ML-DFT-r2SCAN gives ZrMoO5 (space group C2221) a conduction-band effective mass of 1.32 m_e. ML-r2SCAN+U+rVV10 predicts that CoCs2I4 (space group Pnma, #62) has a conduction-band effective mass of 19.1 m_e. ML-DFT-r2SCAN predicts that BiGaNaS (space group Cc, #9) has a conduction-band effective mass of 0.210 m_e. ML-r2SCAN+U predicts that TlCoCrF6 (space group Cm) has a conduction-band effective mass of 3.8 m_e.